Calculated results with some random noise added

* SiC (P63mc, No. 186), diffusion of interstitial arsenic, 4H, charge state +1, unpaired electrons: 2: approximate r2SCAN (remark: If the spin changes on the way, to 0 unpaired electrons, the barrier in HSE06 could be as low as 3.06 eV) barrier to migration along the (0 0 1) plane 3.51 eV